# A fitted model's guesses for real and hypothetical materials (not calculations)

## GaTi$_4$C$_2$N in #187
ML-DFT-r2SCAN results
average sound velocity: 5.88 km s⁻¹